# Estimates from a network trained on simulations for known or invented materials (not simulated directly)

amorphous Mo87W13 by ML-DFT (r2SCAN) (remark: a learned potential made the glass) => average number of nearest neighbors per atom 12.9
melt-quenched amorphous Mo$_{57}$Si$_{43}$ (mass density 2.216 g cm⁻³) by ML-r²SCAN+rVV10 (remark: a learned potential made the glass; the potential biases the coordination) => average number of nearest neighbors per atom 8.4
a-Ni$_{54}$W$_{39}$Zr$_{7}$ by ML-DFT (r2SCAN) (remark: a learned potential made the glass) => average number of nearest neighbors per atom 12.3
melt-quenched amorphous Nb$_{18}$B$_{28}$P$_{54}$ by ML-DFT (r2SCAN) (remark: a learned potential made the glass) => average number of nearest neighbors per atom 6.6
melt-quenched amorphous Ba$_{31}$Ge$_{15}$S$_{54}$ by ML-r²SCAN+rVV10 (remark: a learned potential made the glass) => average number of nearest neighbors per atom 4.7
melt-quenched amorphous In$_{17}$Sb$_{5}$Se$_{73}$S$_{5}$ by ML-r²SCAN+rVV10 (remark: a learned potential made the glass) => average number of nearest neighbors per atom 2.8
melt-quenched amorphous Ge$_{54}$S$_{46}$ by ML-r²SCAN+rVV10 (remark: a learned potential made the glass) => average number of nearest neighbors per atom 3.0
melt-quenched amorphous Cd$_{29}$P$_{71}$ (mass density 3.203 g cm⁻³) by ML-r²SCAN+rVV10 (remark: a learned potential made the glass; the potential biases the coordination) => average number of nearest neighbors per atom 3.9
melt-quenched amorphous Fe$_{11}$Si$_{74}$C$_{15}$ (mass density 2.580 g cm⁻³) by ML-r²SCAN+rVV10 (remark: a learned potential made the glass; the potential biases the coordination) => average number of nearest neighbors per atom 4.3
a-Ga$_{77}$Y$_{23}$ by ML-DFT (r2SCAN) (remark: a learned potential made the glass) => average number of nearest neighbors per atom 8.8
melt-quenched amorphous Ta$_{57}$H$_{43}$ (mass density 2.146 g cm⁻³) by ML-r²SCAN+rVV10 (remark: a learned potential made the glass; the potential biases the coordination) => average number of nearest neighbors per atom 7.5
melt-quenched amorphous Si$_{10}$Te$_{80}$Se$_{10}$ by ML-r²SCAN+rVV10 (remark: a learned potential made the glass) => average number of nearest neighbors per atom 2.3
amorphous Co68B9Fe11Zr12 by ML-DFT (r2SCAN) (remark: a learned potential made the glass) => average number of nearest neighbors per atom 12.3
melt-quenched amorphous Ta$_{53}$N$_{41}$O$_{6}$ (mass density 2.909 g cm⁻³) by ML-r²SCAN+rVV10 (remark: a learned potential made the glass; the potential biases the coordination) => average number of nearest neighbors per atom 5.3
melt-quenched amorphous Si$_{17}$As$_{40}$Te$_{43}$ by ML-r²SCAN+rVV10 (remark: a learned potential made the glass) => average number of nearest neighbors per atom 2.7
melt-quenched amorphous B$_{30}$C$_{39}$N$_{11}$H$_{20}$ (mass density 2.977 g cm⁻³) by ML-r²SCAN+rVV10 (remark: a learned potential made the glass; the potential biases the coordination) => average number of nearest neighbors per atom 4.0
a-Al$_{67}$Hf$_{33}$ (mass density 2.421 g cm⁻³) by ML-r²SCAN+rVV10 (remark: a learned potential made the glass; the potential biases the coordination) => average number of nearest neighbors per atom 7.7
melt-quenched amorphous C$_{69}$H$_{31}$ (mass density 2.653 g cm⁻³) by ML-r²SCAN+rVV10 (remark: a learned potential made the glass; the potential biases the coordination) => average number of nearest neighbors per atom 3.7
melt-quenched amorphous Hf$_{14}$Ge$_{30}$Se$_{56}$ by ML-r²SCAN+rVV10 (remark: a learned potential made the glass) => average number of nearest neighbors per atom 3.5
melt-quenched amorphous Pu$_{36}$Se$_{64}$ by ML-r²SCAN+rVV10 (remark: a learned potential made the glass) => average number of nearest neighbors per atom 5.8
amorphous Zr56Si37B7 by ML-DFT (r2SCAN) (remark: a learned potential made the glass) => average number of nearest neighbors per atom 11.5
amorphous W70Ta15H6N9 at 2.263 g/cm³ by ML-r²SCAN+rVV10 (remark: a learned potential made the glass; the potential biases the coordination) => average number of nearest neighbors per atom 8.3
amorphous Co90Mg10 by ML-DFT (r2SCAN) (remark: a learned potential made the glass) => average number of nearest neighbors per atom 12.5
melt-quenched amorphous La$_{46}$As$_{10}$S$_{44}$ by ML-r²SCAN+rVV10 (remark: a learned potential made the glass) => average number of nearest neighbors per atom 6.3
a-La$_{61}$Zr$_{18}$Co$_{11}$Si$_{10}$ by ML-DFT (r2SCAN) (remark: a learned potential made the glass) => average number of nearest neighbors per atom 11.5
melt-quenched amorphous Si$_{15}$Sb$_{28}$P$_{6}$Se$_{51}$ by ML-r²SCAN+rVV10 (remark: a learned potential made the glass) => average number of nearest neighbors per atom 2.7
melt-quenched amorphous Ni$_{23}$Si$_{34}$N$_{26}$H$_{17}$ (mass density 2.429 g cm⁻³) by ML-r²SCAN+rVV10 (remark: a learned potential made the glass; the potential biases the coordination) => average number of nearest neighbors per atom 4.1
amorphous Al49Te28S23 by ML-r²SCAN+rVV10 (remark: a learned potential made the glass) => average number of nearest neighbors per atom 3.9
melt-quenched amorphous Ta$_{45}$B$_{50}$N$_{5}$ (mass density 1.539 g cm⁻³) by ML-r²SCAN+rVV10 (remark: a learned potential made the glass; the potential biases the coordination) => average number of nearest neighbors per atom 7.4
melt-quenched amorphous Al$_{16}$Sb$_{61}$Te$_{23}$ by ML-r²SCAN+rVV10 (remark: a learned potential made the glass) => average number of nearest neighbors per atom 3.3
melt-quenched amorphous Al$_{6}$Sb$_{58}$Te$_{36}$ by ML-r²SCAN+rVV10 (remark: a learned potential made the glass) => average number of nearest neighbors per atom 2.9
amorphous W75Ni25 by ML-DFT (r2SCAN) (remark: a learned potential made the glass) => average number of nearest neighbors per atom 12.6